Machine-learning estimates, not calculations

zinc-blende ZnS [F-43m], Be on Zn's site next to Ga on Zn's site
functional: ML-predicted HSE06
association energy (positive if bound) for neutral pair from neutral constituents: 0.15 eV

cubic In2O3, Zn_In-Y_In associate
functional: ML-estimated HSE06
remark: shallow levels aren't counted
charge-state transition level (0/−1) under the CBM: 1.71 eV

TiO2 [I41/amd], Zn migration by the interstitial mechanism, anatase, charge 0
functional: surrogate r2SCAN
migration barrier: 0.83 eV

diamond-cubic C [No. 227], O diffusing interstitially, net charge 0
functional: ML-HSE06
migration barrier: 3.38 eV

rhombohedral LaAlO3, Cu_i-As_O associate
functional: surrogate HSE06
remark: shallow levels aren't counted
charge-state transition level (+5/+4) under the CBM: 4.1 eV

diamond-cubic Ge [No. 227], Li_i-Cr_i associate
functional: ML-HSE06
association energy (positive if bound) for (Cr_i-Li_i)⁺¹ from Cr_i⁰ + Li_i⁺¹: 0.41 eV

Si-I, Mn_i-Cu_i associate
functional: ML-estimated HSE06
association energy (positive if bound) for (Cu_i-Mn_i)⁰ from Cu_i⁰ + Mn_i⁰: 0.87 eV

zinc-blende ZnSe [No. 216], Ta diffusing interstitially, doubly positive
functional: ML-predicted r2SCAN
migration barrier: 1.31 eV

m-HfO2, Y_Hf-P_O associate
functional: ML-HSE06
remark: shallow levels aren't counted
charge-state transition level (+1/0) referenced to the VBM: 2.64 eV

zinc-blende GaAs [No. 216], Li_i-Te_As associate
functional: ML-HSE06
association energy (positive if bound) for (Te_As-Li_i)⁺² from Te_As⁺¹ + Li_i⁺¹: -0.34 eV

InGaZnO4 [No. 10], Fe_i-Cd_In associate, an ordered alloy
functional: surrogate HSE06
remark: shallow levels aren't counted
charge-state transition level (+2/+1) referenced to the VBM: 1.26 eV

sinoite (Si2N2O), S_N-O_N associate
functional: ML-predicted HSE06
association energy (positive if bound) for neutral pair from neutral constituents: 2.38 eV

baddeleyite (ZrO2), Sn_Zr-N_O associate
functional: ML-HSE06
remark: shallow levels aren't counted
charge-state transition level (+3/+2) referenced to the VBM: 1.7 eV

C54 TiSi2 [No. 70], migration of the Ta_Si–V_Si pair
functional: estimated r2SCAN
migration barrier: 1.77 eV

2H-MoS2, F_i-Cl_S associate
functional: ML-HSE06
remark: shallow levels aren't counted
charge-state transition level (0/−1) referenced to the VBM: 1.36 eV

hexagonal La2O3 [No. 164], migration of the Si_O–V_O pair, net charge 0
functional: surrogate r2SCAN
migration barrier: 1.37 eV

zinc-blende ZnTe [No. 216], migration of the Y_Zn–V_Zn pair, singly negative
functional: ML-r2SCAN
migration barrier: 1.48 eV

β-Si3N4 [P63/m], Be on Si's site next to Ge on Si's site
functional: ML-HSE06
association energy (positive if bound) for (Be_Si-Ge_Si)⁰ from Be_Si⁰ + Ge_Si⁰: 0.15 eV

4H-SiC, V_C-Si_C associate
functional: ML-HSE06
remark: shallow levels aren't counted
charge-state transition level (0/−1) referenced to the VBM: 2.55 eV

Cu2O [No. 224], Be_i-Al_Cu associate
functional: ML-estimated HSE06
association energy (positive if bound) for Fermi level at the conduction band minimum: -1.46 eV

wurtzite GaN [P63mc], Fe on Ga's site next to W on Ga's site
functional: ML-HSE06
remark: shallow levels aren't counted
charge-state transition level (+3/+2) referenced to the VBM: 0.91 eV

zircon (ZrSiO4), Ta_Si-Mg_Si associate
functional: surrogate HSE06
association energy (positive if bound) for (Mg_Si-Ta_Si)⁺² from Mg_Si⁺¹ + Ta_Si⁺¹: 0.07 eV

wurtzite BeO [No. 186], migration of the Hf_Be–V_Be pair, net charge 0
functional: estimated r2SCAN
migration barrier: 2.4 eV

wurtzite ZnO, Mg_Zn-Fe_Zn associate
functional: ML-HSE06
association energy (positive if bound) for Fermi level at the conduction band minimum: 0.02 eV